C10H6Cl2N2O2 [P21/c] by ML-r2SCAN+rVV10 => mean electron effective mass 5.0 m_e